LiNbO3(11−20) (lithium niobate structure) covered by Au(111) by ML-r²SCAN+rVV10 with HSE06 band edges -> electron barrier 1.26 eV
Y2SiO5(−111) (X2 oxyorthosilicate structure) covered by Ga(010) by ML-r²SCAN+rVV10 with HSE06 band edges -> electron barrier 2.77 eV
BaO(001) (rock salt structure) covered by Os(0001) by ML-r²SCAN+rVV10 with HSE06 band edges -> electron barrier 1.96 eV
Si2N2O(010) (sinoite structure) covered by Ta(110) by ML-r²SCAN+rVV10 with HSE06 band edges -> electron barrier 3.69 eV
BaO(001) (rock salt structure) covered by CoAl(110) by ML-r²SCAN+rVV10 with HSE06 band edges -> electron barrier 1.83 eV
KBr(001) (rock salt structure) covered by Cu3Au(111) by ML-r²SCAN+rVV10 with HSE06 band edges -> electron barrier 2.59 eV
CeO2(111) (fluorite structure) covered by Sb(0001) by ML-r²SCAN+rVV10 with HSE06 band edges -> electron barrier 1.01 eV
Mg-terminated KMgF3(001) (cubic perovskite structure) covered by Ir(001) by ML-r²SCAN+rVV10 with HSE06 band edges -> electron barrier 5.37 eV
BeAl2O4(101) (olivine structure) covered by Rh(001) by ML-r²SCAN+rVV10 with HSE06 band edges -> electron barrier 4.92 eV
Sc2O3(110) (bixbyite structure) covered by Pd(111) by ML-r²SCAN+rVV10 with HSE06 band edges -> electron barrier 2.98 eV
CeO2(111) (fluorite structure) covered by CuPd(110) by ML-r²SCAN+rVV10 with HSE06 band edges -> electron barrier 0.86 eV
ZnO(10−10) (wurtzite structure) covered by NiAl(110) by ML-r²SCAN+rVV10 with HSE06 band edges -> electron barrier -0.05 eV
BN(0001) (layered boron nitride structure) covered by AgMg(110) by ML-r²SCAN+rVV10 with HSE06 band edges -> electron barrier 2.83 eV
MgF2(110) (rutile structure) covered by Cu(111) by ML-r²SCAN+rVV10 with HSE06 band edges -> electron barrier 3.00 eV
Pt3Sn(111) on ZrO2-ended BaZrO3(001) (cubic perovskite structure) by ML-r²SCAN+rVV10 with HSE06 band edges -> electron barrier 2.29 eV
PbF2(110) (fluorite structure) covered by Pt(111) by ML-r²SCAN+rVV10 with HSE06 band edges -> electron barrier 3.34 eV